Rough figures, taken from calculations and perturbed at random

[approximate DFT-HSE06] HfZrO4 [Pc], N_O–Al_Hf pair, an ordered alloy: pairing energy (neutral pair from neutral constituents, energy released on pairing) = 1.91 eV
[approximate DFT-HSE06] wurtzite GaN [P63mc], Cd on Ga's site next to Fe on Ga's site: (1+/0) CTL above the VBM = -0.35 eV